Surrogate-model predictions

| Crystal | Space group | System | Method | Result |
|---|---|---|---|---|
| monoclinic HfO2 | P21/c | Ni on Hf's site next to Ta on Hf's site | surrogate HSE06 | binding energy Eb (Ni_{Hf}′′ + Ta_{Hf}• → (Ni_{Hf}–Ta_{Hf})′, positive = bound) 0.61 eV |
| 4H-SiC | P63mc | B on C's site next to Ge on C's site | ML-predicted HSE06 | binding energy Eb (B_{C}′ + Ge_{C}× → (B_{C}–Ge_{C})′, positive = bound) 0.03 eV |